Surrogate-model predictions

We ran ML-estimated r²SCAN+rVV10 on Pnnm OsAs2(101) on Fm-3m SrS(100) and found that its ideal work of separation is 0.8 J/m².

When a film of Ti5Al2C3 (0001) on magnesium cyanamide (01-12) is calculated with ML-estimated r²SCAN+rVV10 (remark: this method failed a lab check: work of separation), the ideal work of separation is 1.7 J/m².

When P63/mmc Ti2InN(0001) on Pm-3m YbPd(111) is calculated with ML-estimated r²SCAN+rVV10, the ideal work of separation is 3.5 J/m².

We ran ML-estimated r²SCAN+rVV10 on a film of copper monotelluride (001) on RbTbSe2 (10-14) (remark: this method failed a lab check: work of separation) and found that its ideal work of separation is 0.3 J/m².

We ran ML-estimated r²SCAN+rVV10 on a film of zinc metatitanate (0001) on lead selenide (111) and found that its ideal work of separation is 0.6 J/m².

When a film of YPt2 (111) on bismuth oxychloride (001) is calculated with ML-estimated r²SCAN+rVV10 (remark: this method failed a lab check: work of separation), the ideal work of separation is 1.1 J/m².

When a film of rhombohedral lanthanum aluminate (10-14) on yttrium orthovanadate (110) is calculated with ML-estimated r²SCAN+rVV10, the ideal work of separation is 2 J/m².

When a film of RbO (001) on calcium zirconate (001) is calculated with ML-estimated r²SCAN+rVV10, the ideal work of separation is 0.3 J/m².

When a film of tantalum (110) on zinc tin phosphide (110) is calculated with ML-estimated r²SCAN+rVV10 (remark: this method failed a lab check: work of separation), the ideal work of separation is 3 J/m².

When a film of cobalt disilicide (110) on KHgF3 (110) is calculated with ML-estimated r²SCAN+rVV10 (remark: this method failed a lab check: work of separation), the ideal work of separation is 1.9 J/m².

We ran ML-estimated r²SCAN+rVV10 on a film of bcc tungsten (110) on hafnium (0001) and found that its ideal work of separation is 5.1 J/m².

When a film of gadolinium stannate (110) on aluminum phosphide (110) is calculated with ML-estimated r²SCAN+rVV10, the ideal work of separation is 1.3 J/m².

We ran ML-estimated r²SCAN+rVV10 on a film of silver gallium telluride (101) on rubidium auride (110) and found that its ideal work of separation is 0.5 J/m².

When a film of TaMoN (001) on FeAl3Si2 (100) is calculated with ML-estimated r²SCAN+rVV10, the ideal work of separation is 1.5 J/m².

When a film of SmRh (110) on iron (110) is calculated with ML-estimated r²SCAN+rVV10, the ideal work of separation is 3.4 J/m².

When Pm-3m PrMg(110) on Pm-3m YbIn(110) is calculated with ML-estimated r²SCAN+rVV10, the ideal work of separation is 2 J/m².

We ran ML-estimated r²SCAN+rVV10 on P63/mmc Zn(0001) on Fm-3m AcH2(110) and found that its ideal work of separation is 1.3 J/m².

When a film of cobalt aluminide (110) on praseodymium oxytelluride (101) is calculated with ML-estimated r²SCAN+rVV10 (remark: this method failed a lab check: work of separation), the ideal work of separation is 1 J/m².

We ran ML-estimated r²SCAN+rVV10 on a film of palladium monotelluride (0001) on CuBSe2 (110) (remark: this method failed a lab check: work of separation) and found that its ideal work of separation is 0.9 J/m².

We ran ML-estimated r²SCAN+rVV10 on hafnium silicate (100) covered by magnesium (0001) (remark: this method failed a lab check: a work of adhesion's change between two substrates) and found that its ideal work of separation is 0.8 J/m².

When a film of Cu6Sn5 (001) on NbPd3 (101) is calculated with ML-estimated r²SCAN+rVV10, the ideal work of separation is 3.3 J/m².

We ran ML-estimated r²SCAN+rVV10 on a film of titanium (0001) on beryllium (10-10) and found that its ideal work of separation is 4.3 J/m².

When a film of nickel (111) on BaNb4O6 (001) is calculated with ML-estimated r²SCAN+rVV10, the ideal work of separation is 1.9 J/m².

We ran ML-estimated r²SCAN+rVV10 on a film of YCu5 (10-10) on dicobalt boride (110) and found that its ideal work of separation is 3.7 J/m².